- monoclinic CsNaAgAs (cesium sodium silver arsenide) (P2_1/m, no. 11): ML-r2SCAN+rVV10 conduction-band effective mass 0.3 m₀
- monoclinic Ca2CdTeO6 (P2_1/c, no. 14), Va_Ca migration, ion charge: 2, path: the easiest: ML-r2SCAN on a learned potential's paths barrier height for migration 2.3 eV
- tetragonal SiS2 (silicon(IV) sulfide) (I-42d, no. 122), Ti on the Si site: an ML model of the study of a defect (r2SCAN, against HSE06's band edges) (remark: further charges may be stable) E_form (mid-gap Fermi level, growth conditions favoring the defect) 0.9 eV
- Pm-3m CoAl(110) on P63mc MgTe(10-10): ML-r2SCAN+rVV10 with HSE06 band edges (remark: this method failed a lab check) n-type SBH 1.5 eV
- trigonal Nb2O3F3 (P-3m1, no. 164): ML-r2SCAN+rVV10 plasma energy ħω_p 3.1 eV
- trigonal Ag2SrBaSb2 (silver strontium barium antimonide) (P-3m1, no. 164): ML-HSE06 estimated energy band gap 0.4 eV
- amorphous SiLaTaOx (Si:La:Ta = 48:39:13): ML-r2SCAN (remark: a learned potential made the glass) estimated band gap Eg including band-tail states 4.3 eV
- cubic Rb2KAlF6 (rubidium potassium aluminum fluoride) (Fm-3m, no. 225): ML-r2SCAN B0 44 GPa
- orthorhombic Ca-Zr-Mn compound Ca2ZrMn (Pnma, no. 62): ML-PBEsol B0 37 GPa
- Dy4InAl3O12 (Ia-3): ML-r2SCAN B0 186 GPa
- amorphous Ga–Se (31 at.% Ga and 69 at.% Se): an ML model of a learned potential density (d) 4.5 g cm⁻³
- hexagonal Y6MnTe2 (yttrium manganese telluride) (P-62m, no. 189), (10-10) surface: ML-optB88-vdW workfunction 3.1 eV
- monoclinic InClF2 (C2/m, no. 12), (001) surface: ML-r2SCAN+rVV10 E_vac − E_VBM 8.8 eV
- monoclinic Ag2SiTe3 (P2_1/c, no. 14), antisite Te on the Si sublattice: ML-r2SCAN with HSE06 band edges (remark: further charges may be stable) (−/0) charge transition level above the VBM 0.8 eV
- triclinic TiMn3RuP4 (titanium manganese ruthenium phosphide) (P-1, no. 2): ML-r2SCAN E_f -0.7 eV/atom
- orthorhombic Sc-Mn-Al compound ScMn2Al4 (Immm, no. 71): ML-r2SCAN, quasi-harmonic to first order r²SCAN orientation-averaged coefficient of linear thermal expansion at 300 K 13 ppm/°C